Estimates, from a fitted model

CaIn4Bi2O10 is characterized by a room-temperature ML-estimated longitudinal sound velocity of 4.73 km·s⁻¹.